Machine-learning estimates, not calculations

wurtzite AlN, molybdenum replacing an aluminum atom paired with a sodium atom occupying an aluminum site
functional: estimated HSE06
remark: shallow levels aren't counted
ε(+1/0) above the valence band maximum: 1.82 eV

MgO (Fm-3m), first-neighbour pair formed by substitutional Fe on the Mg site and the C_i defect
functional: ML-estimated HSE06
remark: shallow levels aren't counted
transition level above valence band (+5/+4): 0.67 eV

monoclinic HfO2, substitutional phosphorus on the hafnium sublattice paired with silicon substituting for hafnium
functional: ML-estimated HSE06
binding energy for all-neutral constituents: 0.74 eV

bulk hexagonal BN, C_N-Ti_B complex
functional: ML-estimated HSE06
stabilization energy of the pair in C_N(-1) + Ti_B(+1) → C_N–Ti_B(0): 1.94 eV

cubic GaAs, lithium atom occupying a gallium site beside fluorine at an arsenic site
functional: ML-predicted HSE06
remark: shallow levels aren't counted
ε(0/-2) referenced to the valence band edge: 1.25 eV

β-Ga2O3, 1NN complex of Cl at an interstitial site with Ti on the Ga sublattice
functional: ML-predicted HSE06
remark: shallow levels aren't counted
energy of the +1/0 transition above the valence band top: 3.01 eV

corundum (Al2O3), interstitial Li paired with Se at a site normally held by O at nearest-neighbour distance
functional: ML-predicted HSE06
binding energy for E_F pinned at the valence band's top: -0.79 eV

germanium, Te on Ge's site next to interstitial O
functional: surrogate HSE06
equilibrium binding energy at mid-gap: 0.11 eV

C-type Sc2O3, complex of the Sc vacancy and Hf substituting for Sc at nearest-neighbour separation
functional: ML-estimated HSE06
remark: shallow levels aren't counted
location of ε(+2/+1) above the valence band edge: 0.67 eV

diamond cubic Si, Mn_i interstitial beside a C interstitial
functional: estimated HSE06
binding energy (Fermi level at the conduction band's bottom): 2.23 eV

4H-SiC (P63mc), Ge on Si's site next to vanadium (V, which isn't a vacancy) on C's site
functional: ML-hybrid DFT (HSE06)
binding energy (positive if they attract) (Ge_Si(0) + vanadium_C(-1) → Ge_Si–vanadium_C(-1)): 0.17 eV

β-Si3N4, nearest-neighbor pair of C in place of one N atom and C in place of one N atom
functional: ML-estimated HSE06
neutral-state association energy: 0.83 eV

zinc-blende InP (F-43m), Ag on In's site next to Mg on In's site
functional: ML-HSE06
remark: shallow levels aren't counted
location of ε(-2/-3) above the valence band edge: 0.95 eV

alpha-quartz SiO2, interstitial Cu next to interstitial K
functional: surrogate HSE06
remark: shallow levels aren't counted
+2/0 level, VBM-referenced: 4.43 eV

monoclinic ZrO2, complex of a C atom occupying an O site and Lu replacing a Zr atom
functional: surrogate HSE06
binding energy with the Fermi level at the conduction band's bottom: -0.77 eV

ZnSe, C interstitial in charge state 0, zinc-blende
functional: surrogate r2SCAN
kinetic barrier to long-range diffusion: 0.91 eV